Neural-network predictions for materials that may not exist

Task: estimate the ML-r2SCAN+rVV10 result for Rb₃Ca₂F₂Cl₅ (space group I4/mmm, tetragonal).
Answer: ΔE(VB1–VB2) 0.00 eV

Task: estimate the ML-r2SCAN+rVV10 result for C₄H₅O₂N₃ (space group P2₁, monoclinic).
Answer: ΔE(VB1–VB2) 0.01 eV

Q: What does ML-r²SCAN give for ZnGa₂SiO₆ (space group C2/c, monoclinic)?
A: The ΔE(VB1–VB2) is 0.07 eV.

Q: What does ML-r2SCAN+rVV10 give for Li3Tl18Bi3Br20Cl10 (space group Pc)?
A: The ΔE(VB1–VB2) is 0.04 eV.

Q: What does ML-r²SCAN give for ZnAs₂O₄ (space group P4₂/mbc, tetragonal)?
A: The ΔE(VB1–VB2) is 0.00 eV.

Q: What does ML-r2SCAN+rVV10 give for MgCl₂ (magnesium chloride) (space group P-3m1, trigonal)?
A: The ΔE(VB1–VB2) is 0.09 eV.

Q: What does ML-r2SCAN+rVV10 give for Ag₂BeSiTe₄ (space group I-4, tetragonal)?
A: The ΔE(VB1–VB2) is 0.17 eV.

Q: What does ML-r2SCAN+rVV10 give for K₂CuAuBr₆ (potassium copper gold bromide) (space group P-1, triclinic)?
A: The ΔE(VB1–VB2) is 0.49 eV.